# Properties predicted by machine learning for possibly hypothetical materials

formula  space group  system  theory  remark  result
CuBSeS  Cc  F on Se's site  ML-r2SCAN with HSE06 band edges  further charges may be stable  charge-state transition level (-1/0) referenced to the VBM 1.6 eV
Ca2AuZn5  Cmcm  (131) surface  ML-r2SCAN meta-GGA  -  WF 3.5 eV